ML-r2SCAN+rVV10 predicts that bilayer HfGeSe4 (remark: this method failed a lab check) has a separation energy per unit area of 0.31 J m-2.